Estimates from a network trained on simulations for materials that may not exist

Cr3B16W in Pmma, orthorhombic by ML-r²SCAN+rVV10 => estimated electronic band gap 0.00 eV